Estimates, from a fitted model

For each compound: ML-estimated enthalpy of formation ΔH_f [eV/at.]; ML-estimated fusion temperature [K]; ML-estimated thermal conductivity [W/(m K)]; ML-estimated Debye temperature Θ_D [K]
Ce2CrN3: -1.6, 2100, 4.08, 423
K2P3: -0.52, 910, 1.91, 266
CeTlTe2 (R-3m): -1.2, 1400, 0.94, 148
Ag8HfTe6: -0.30, 1200, 0.273, 147
I4Re: -0.12, 690, 1.00, 107
FeBrO (Pmmn): -1.3, 1000, 7.1, 236
Te7Pt16: -0.17, 1400, 18.3, 200
BrGaO: -1.7, 1000, 4.62, 230
Cs2NaTbCl6: -2.5, 1100, 0.73, 190
Bi3La5: -1.0, 2000, 2.39, 173
Bi8Pr1.5ReO29: -1.2, 1100, 1.83, 260
Ga3Pd: -0.41, 740, 29.8, 301
IrO8Se2: -0.67, 740, 5.5, 276
O8W3Zn2: -2.0, 1600, 4.80, 415
NaCaBr3: -2.2, 840, 0.87, 185
rhombohedral Ti1.13Fe0.87O3 (R-3, No. 148): -2.7, 1700, 3.64, 541
EuGe4: -0.39, 1000, 10.2, 271
GeO11S3: -1.4, 580, 2.62, 362
SrGa: -0.45, 1100, 11.3, 232
AuBr4Cs: -0.9, 570, 0.391, 97.2
LaCu3: -0.15, 1100, 19.3, 224
Nd0.2Ho0.8CoO2.985: -2.7, 2000, 3.43, 495
YMoPO7: -2.7, 1300, 2.74, 385
K5TmMo4O16: -2.4, 1100, 1.55, 282
As4F33Mg2Rh3: -2.3, 530, 1.56, 260
Ca2Mn3O18Sb2Si5: -2.7, 1400, 1.90, 463
Zn3Ni9N5: -0.12, 1200, 18.2, 385
Mg3Rh2: -0.41, 1300, 43.3, 338
Sb2Si: -0.01, 920, 13.5, 245
SbI: -0.20, 590, 0.92, 125
EuTl: -0.55, 1300, 16.8, 145
Al4SnS7: -1.2, 1300, 1.49, 304